{"compound": "TiFe2Ga deposited on Ga2AsSb(110)", "method": "ML-r2SCAN with HSE06 band edges", "remark": "this method failed a lab check", "Schottky barrier Φn [eV]": 0.00}
{"compound": "PdCoO2 deposited on Si(001), with interfacial Sc", "method": "ML-r2SCAN with HSE06 band edges", "remark": "this method failed a lab check", "Schottky barrier Φn [eV]": 0.28}
{"compound": "Hf2Au on ZnO(10-10)", "method": "ML-r2SCAN with HSE06 band edges", "remark": "this method failed a lab check", "Schottky barrier Φn [eV]": -0.30}
{"compound": "ZrRuSi deposited on Si(001), with interfacial Al", "method": "ML-r2SCAN with HSE06 band edges", "remark": "this method failed a lab check", "Schottky barrier Φn [eV]": 0.34}
{"compound": "VNi3 deposited on AlN(0001)", "method": "ML-r2SCAN with HSE06 band edges", "remark": "this method failed a lab check", "Schottky barrier Φn [eV]": 2.95}
{"compound": "ScNi2Ga on ZnTe(110)", "method": "ML-r2SCAN with HSE06 band edges", "remark": "this method failed a lab check", "Schottky barrier Φn [eV]": 0.71}
{"compound": "ScIr2 on BAs(001)", "method": "ML-r2SCAN with HSE06 band edges", "remark": "this method failed a lab check", "Schottky barrier Φn [eV]": 1.12}
{"compound": "YIr2 on CdS(0001)", "method": "ML-r2SCAN with HSE06 band edges", "remark": "this method failed a lab check", "Schottky barrier Φn [eV]": -0.40}
{"compound": "AuAl2 deposited on Cd2SeTe(001)", "method": "ML-r2SCAN with HSE06 band edges", "remark": "this method failed a lab check", "Schottky barrier Φn [eV]": -0.09}
{"compound": "TaRh3 deposited on β-Ga2O3(001)", "method": "ML-r2SCAN with HSE06 band edges", "remark": "this method failed a lab check", "Schottky barrier Φn [eV]": 0.52}
{"compound": "ScNi2Ga deposited on InP(001)", "method": "ML-r2SCAN with HSE06 band edges", "remark": "this method failed a lab check", "Schottky barrier Φn [eV]": 0.08}
{"compound": "TiTe deposited on GaN(000-1)", "method": "ML-r2SCAN with HSE06 band edges", "remark": "this method failed a lab check", "Schottky barrier Φn [eV]": 0.37}